At the ML-DFT (r2SCAN) level, rhombohedral InIrSrP (R3m) shows a smallest principal value of unscreened ħω_p of 2.5 eV. According to ML-r2SCAN+rVV10 shifted to the HSE06 gap, orthorhombic C3H6Br4N3O2P3 (Cmc21) has a birefringence at a wavelength of 589 nm of 0.05. At the ML-DFT (r2SCAN) level, hexagonal Hg7Ni2Co14MgP16 (P-6m2) shows a Debye-averaged speed of sound of 2.8 km/s. According to ML-DFT (r2SCAN), tetragonal Pt3Ga5Cr2Zn8Y2 (P-4m2) has a binding energy per atom relative to free atoms (SOC included) of 3.3 eV atom⁻¹. At the ML-DFT (r2SCAN) level, tetragonal PdFe2 (P4/mmm) shows a phonon free energy F_ph(298 K) of -15 meV atom⁻¹. At the ML-r2SCAN+rVV10 level, a Ni3S2(10-11)/KMgH3(100) stack shows a minimum interfacial distance of 1.6 Å. According to ML-DFT (r2SCAN), Sc3Mg2Pt (I4/mcm) has a solar absorptivity of the opaque material of 40 %. At the ML-DFT (r2SCAN) level, hexagonal AuSc3O2 (P63/mmc) shows a cell volume per atom of 14 Å³/atom. At the ML-DFT (r2SCAN) level, tetragonal LaSeO (P4/nmm) shows a g(E_F) of 0.15 per eV per atom. At the ML-r2SCAN+U level, tetragonal Ni2Co3Fe5Mn5F30 (P42nm) shows a Debye temperature θ_D from the average phonon frequency of 501 K. At the ML-r2SCAN+rVV10 level, trigonal Mo4MnCoNiB7N7SeS7Br3F3 (P3) shows a net magnetization of 0.03 T. At the ML-DFT (r2SCAN) level, tetragonal PtPdZn2Ti4O12 (P42/nnm) (T = 300 K) shows a frequency at 50% cumulative lattice thermal conductivity of 57 cm-1.